ML estimates

ML-r²SCAN gives the (0001) face of Cr$_{6}$Ge$_{6}$Ti [P6/mmm, no. 191] a work function Φ of 5.0 eV.
ML-r²SCAN predicts that the (301) surface of Al8Sn [I4/mmm] has a work function Φ of 4.1 eV.
ML-r²SCAN gives the (100) surface of Cr3GaN [Pm-3m] a work function Φ of 4.0 eV.
ML-GGA-PBEsol predicts that the (10$\bar{1}$2) face of CSnV$_{2}$ [P6$_{3}$/mmc, no. 194] has a work function Φ of 3.8 eV.